Q: What does ML-r²SCAN+rVV10 with HSE06 band edges give for the Ta2GaC (0001)/GdInO3 (10-10) interface (remark: this method failed a lab check; 4f levels left out)?
A: The p-type Schottky barrier is 3.26 eV.

Q: What does ML-r²SCAN+rVV10 with HSE06 band edges give for the ZrNi3 (10-10)/GaAs (110) interface (remark: this method failed a lab check)?
A: The p-type Schottky barrier is 0.67 eV.

Task: estimate the ML-r²SCAN+rVV10 with HSE06 band edges result for the FeAl6 (111)/ZnAl2Se4 (100) interface (remark: this method failed a lab check).
Answer: p-type Schottky barrier 1.81 eV

Q: What does ML-r²SCAN+rVV10 with HSE06 band edges give for the tetragonal MoO2 (100)/Au2O3 (100) interface (remark: this method failed a lab check)?
A: The p-type Schottky barrier is 1.46 eV.

Task: estimate the ML-r²SCAN+rVV10 with HSE06 band edges result for the NdSb (100)/GaSb (100) interface (remark: this method failed a lab check; 4f levels left out).
Answer: p-type Schottky barrier -0.15 eV

Q: What does ML-r²SCAN+rVV10 with HSE06 band edges give for the PdCu3 (100)/La2Si2O7 (001) interface (remark: this method failed a lab check)?
A: The p-type Schottky barrier is 3.70 eV.

Q: What does ML-r²SCAN+rVV10 with HSE06 band edges give for the HfIr3 (100)/Mg2V2O7 (010) interface (remark: this method failed a lab check)?
A: The p-type Schottky barrier is 3.80 eV.

Q: What does ML-r²SCAN+rVV10 with HSE06 band edges give for the TaNi3 (100)/InP (110) interface (remark: this method failed a lab check)?
A: The p-type Schottky barrier is 1.16 eV.

Q: What does ML-r²SCAN+rVV10 with HSE06 band edges give for Pm-3m TiRu(100) on I41/amd TiO2(112) (remark: this method failed a lab check)?
A: The p-type Schottky barrier is 3.35 eV.

Task: estimate the ML-r²SCAN+rVV10 with HSE06 band edges result for the NdPt2 (110)/LaCuOS (102) interface, coincidence cell 3 (remark: this method failed a lab check; 4f levels left out).
Answer: p-type Schottky barrier 1.33 eV

Task: estimate the ML-r²SCAN+rVV10 with HSE06 band edges result for the Al (110)/In4Se3 (010) interface (remark: this method failed a lab check).
Answer: p-type Schottky barrier 0.53 eV

Task: estimate the ML-r²SCAN+rVV10 with HSE06 band edges result for the Nb4O5 (201)/KF (100) interface (remark: this method failed a lab check).
Answer: p-type Schottky barrier 6.85 eV

Task: estimate the ML-r²SCAN+rVV10 with HSE06 band edges result for the ZrSi (001)/BaNiF6 (11-20) interface (remark: this method failed a lab check).
Answer: p-type Schottky barrier 3.61 eV

Q: What does ML-r²SCAN+rVV10 with HSE06 band edges give for the CuAl (10-1)/CdCl2 (0001) interface (remark: this method failed a lab check)?
A: The p-type Schottky barrier is 4.55 eV.

Task: estimate the ML-r²SCAN+rVV10 with HSE06 band edges result for the TiSi (210)/La2Si2O7 (001) interface (remark: this method failed a lab check).
Answer: p-type Schottky barrier 4.15 eV

Task: estimate the ML-r²SCAN+rVV10 with HSE06 band edges result for Pnma NiGe(011) on F-43m BP(110) (remark: this method failed a lab check).
Answer: p-type Schottky barrier 0.64 eV

Task: estimate the ML-r²SCAN+rVV10 with HSE06 band edges result for Cmcm Y3Ge4(001) on Cmc21 Mg2PN3(100) (remark: this method failed a lab check).
Answer: p-type Schottky barrier 2.25 eV

Q: What does ML-r²SCAN+rVV10 with HSE06 band edges give for the TiSi2 (021) (Cmcm)/CaZn2As2 (10-11) interface (remark: this method failed a lab check)?
A: The p-type Schottky barrier is 0.21 eV.

Task: estimate the ML-r²SCAN+rVV10 with HSE06 band edges result for the LuMg (100)/AlN (11-20) interface (remark: this method failed a lab check).
Answer: p-type Schottky barrier 3.34 eV

Task: estimate the ML-r²SCAN+rVV10 with HSE06 band edges result for Pnma Nb2C(100) on Pnma YAlO3(100) (remark: this method failed a lab check).
Answer: p-type Schottky barrier 4.75 eV

Task: estimate the ML-r²SCAN+rVV10 with HSE06 band edges result for the Cr2AlC (0001)/tetragonal HfO2 (001) interface (remark: this method failed a lab check).
Answer: p-type Schottky barrier 4.70 eV

Q: What does ML-r²SCAN+rVV10 with HSE06 band edges give for the β-W (110)/Cu2O (110) interface (remark: this method failed a lab check)?
A: The p-type Schottky barrier is 1.13 eV.

Task: estimate the ML-r²SCAN+rVV10 with HSE06 band edges result for the YB6 (110)/BaZrO3 (110) interface, coincidence cell 2 (remark: this method failed a lab check).
Answer: p-type Schottky barrier 3.90 eV

Q: What does ML-r²SCAN+rVV10 with HSE06 band edges give for the Co2Si (001)/BaHfN2 (001) interface (remark: this method failed a lab check)?
A: The p-type Schottky barrier is 1.41 eV.

Task: estimate the ML-r²SCAN+rVV10 with HSE06 band edges result for P6/mmm YB2(10-11) on Ia-3 Lu2O3(110) (remark: this method failed a lab check).
Answer: p-type Schottky barrier 4.27 eV

Task: estimate the ML-r²SCAN+rVV10 with HSE06 band edges result for Pnma Ni3B(010) on P42/mnm FeGa3(001) (remark: this method failed a lab check).
Answer: p-type Schottky barrier 0.42 eV

Q: What does ML-r²SCAN+rVV10 with HSE06 band edges give for the TmAu (110)/BaMoO4 (001) interface (remark: this method failed a lab check; 4f levels left out)?
A: The p-type Schottky barrier is 4.98 eV.

Task: estimate the ML-r²SCAN+rVV10 with HSE06 band edges result for the Nb3Sn (110)/KNbO3 (010) interface (remark: this method failed a lab check).
Answer: p-type Schottky barrier 3.41 eV

Task: estimate the ML-r²SCAN+rVV10 with HSE06 band edges result for the bcc W (110)/RbSmO2 (10-14) interface, coincidence cell 2 (remark: this method failed a lab check; 4f levels left out).
Answer: p-type Schottky barrier 3.63 eV

Q: What does ML-r²SCAN+rVV10 with HSE06 band edges give for Cmcm CaAg(001) on Fm-3m MgO(100) (remark: this method failed a lab check)?
A: The p-type Schottky barrier is 4.31 eV.

Q: What does ML-r²SCAN+rVV10 with HSE06 band edges give for the ScPt (110)/HfSe3 (001) interface, coincidence cell 2 (remark: this method failed a lab check)?
A: The p-type Schottky barrier is 0.73 eV.

Q: What does ML-r²SCAN+rVV10 with HSE06 band edges give for the Sr (10-10)/Ba2ZnAs2 (010) interface (remark: this method failed a lab check)?
A: The p-type Schottky barrier is 0.92 eV.